Br2ILi6N (C2/m) by ML-r2SCAN+rVV10 -> formation energy -1.15 eV/atom
Hf2Sc4PoTeO12 (P21/c), at 300 K by ML-r2SCAN+U -> isotopically pure lattice thermal conductivity 3.6 W/(m K)
melt-quenched amorphous Sn0.46Si0.1Se0.41S0.03 by ML-r2SCAN+D3 (remark: a learned potential made the glass) -> formation energy -0.20 eV/atom
Mn (Im-3m), dilute Mg impurity by ML-r²SCAN -> heat of solution from its element 0.43 eV
In0.375Ga0.625As/In0.875Al0.125As on GaAs(001) by ML-HSE06 with spin–orbit coupling (remark: this method failed a lab check) -> electron barrier from the first layer into the second -0.08 eV
β-Al0.5In0.5GaO3/β-Al1.5In0.25Ga0.25O3 on β-Ga2O3(010) by an ML model of a dielectric-dependent hybrid with spin–orbit coupling (remark: this method failed a lab check) -> electron barrier from the first layer into the second 1.10 eV
Fe2Ga9 (P6222) by ML-r²SCAN -> mean linear thermal expansion at 300 K 17.1 ppm/K
IrPd3Zn2 (Cmmm) by ML-r²SCAN -> plasma frequency 4.09 eV